Estimated by a model fitted to DFT

According to surrogate r2SCAN+rVV10, an I-42d CuInTe2(110)/P63/mmc BaNiO3(10-10) stack has a separation work of 0.42 J/m2. At the surrogate r2SCAN+rVV10 level, Pm-3m VTc(110) on Fm-3m MgO(100) (remark: this method failed a lab check: work of separation) shows a separation work of 1.04 J/m2.